These notes report only estimates from a machine-learned model of what the named methods would give, not calculations or measurements. Some random noise has been added.

If you need the pair binding energy (energy of the isolated neutral defects minus that of the neutral pair) for a complex of a single Ta interstitial and the Se_Si substitutional defect at nearest-neighbour separation in Si, ML-predicted HSE06 gives about 0.73 eV.
For the relaxed separation work (lower of the values for leaving the impurity on the film or on the substrate) for Pt(111) in contact with Li2SiO3(100) (lithium metasilicate structure) across an interface containing a sheet density of 9.1e14 Cl atoms per cm² (remark: not checked against measurements), the ML-predicted r2SCAN value is 0.2 J/m2.
The table lists the ML-predicted r2SCAN relaxed work of separation for the Sn(100)/B-type pentoxide-type Ta2O5(100) stack with S impurities at 1.2e15 cm⁻² between the layers (remark: not checked against measurements) as 0.1 J/m².
Result for substitutional Mg at the boundary between Si(001) and a film of YH2 (relaxed from COD 9009050) (remark: an idealized interface), ML-predicted r2SCAN level, solute segregation energy (energy with the dopant at its preferred interface site less that with it in the semiconductor): about -1.2 eV.
Density functional theory with ML-predicted r2SCAN puts the segregation energy (energy change on moving the dopant from inside the semiconductor to its most stable interface site) for an interstitial Al atom at the plane of contact between ZrAs and Si(111) (remark: an idealized interface) at 0.1 eV.
Within ML-predicted r2SCAN, the relaxed work of separation for Rh(001) on CaTiO3(100) (orthorhombic perovskite structure) with 2/3 ML of S between them (remark: not checked against measurements) comes to about 0.2 J/m2.
For Bi substituting for Al and Na substituting for Al in adjacent positions in the α-Al2O3 lattice, the ML-predicted HSE06 binding energy (cost of moving the two defects far apart, all species neutral) is 6.19 eV.
Note that the ML-predicted r2SCAN interfacial segregation energy for Ga substituting for Si at the HfN/Si(001) interface (remark: an idealized interface) is -0.6 eV.
For the neutral-interstitial binding energy for a single Co interstitial added to the Al2V complex in Si (Fd-3m), the ML-predicted HSE06 value is 2.4 eV.
Using ML-predicted HSE06, we find that the pairing energy (isolated neutral defects minus neutral pair, positive if bound) for bulk hexagonal BN containing Ru at a site normally held by B and an extra Pt atom between lattice sites as nearest neighbours is 1.88 eV.
Our ML-predicted r2SCAN estimate of the relaxed separation energy per unit area for a film of Cu(111) on rutile-type RuO2(100) with 3.6 Mn atoms per square nanometre at the interface (remark: not checked against measurements) is 1.3 J/m2.
